The numbers that follow are not calculations or measurements: all are machine-learned estimates of what the specified method would give. Some random noise has been added.

ML-r²SCAN relaxed separation energy per unit area for the Bi(0001)/A-type sesquioxide-structured La2O3(0001) interface after the addition of chlorine at a coverage of 1.43 ML (remark: not checked against measurements): 0.5 J m-2.
Using ML-r²SCAN, we find that the work of separation for Nb(110) on HfO2(-111) (baddeleyite type) with 12.6 atoms of titanium per square nanometre trapped beneath the film (remark: not checked against measurements) is 2.01 J m-2.
For the RuAl(110)/In2O3(110) (bixbyite type) boundary decorated with 4.1e14 atoms/cm² of boron (remark: this method failed a lab check: a work of adhesion's change between two substrates), we find the ML-r2SCAN+rVV10 relaxed adhesion energy (work per area to split the interface, minimized over which surface keeps the impurity) to be about 2.8 J m-2.
The ML-r²SCAN result for the relaxed interfacial work of separation of the Cu3Au(111)/Co2Si-structured Ni2Si(101) interface with titanium at an areal density of 13.7 nm^-2 (remark: not checked against measurements) is about 3.5 J m-2.
ML-r²SCAN | CuAu(101) deposited over 1.3e15 atoms/cm² of sulfur on rock salt-structured TaC(001) (remark: not checked against measurements) | relaxed separation work | 0.68 J m-2
In the ML-r²SCAN description of an interface holding an amount of fluorine equivalent to 0.92 ML between Pd(001) and HfO2(111) (baddeleyite type) (remark: not checked against measurements), the work of separation is 0.9 J m-2.
According to ML-r²SCAN, the work of adhesion (energy per area to part the interface into relaxed surfaces, leaving the impurity where the energy is lower) for Ni(001) on N-terminated TaN(11-21) (ε-TaN type) with an amount of chromium equivalent to 1/4 ML between them (remark: not checked against measurements) equals 3.0 J m-2.
The ML-r2SCAN+rVV10 prediction for the relaxed interfacial work of separation of the Sn(100)/Fe2P-structured Pd2Si(10-11) interface with 8.6 oxygen atoms per square nanometre (remark: this method has passed no lab check, and failed one on pairs that react) is about 1.6 J m-2.
Estimated work of separation after relaxation for TiN(001) on TaN(001) (rock salt type) with 3.9 atoms of boron per square nanometre where the two meet (remark: this method has passed no lab check, and failed one on pairs that react) (ML-r2SCAN+rVV10): about 2.8 J m-2.
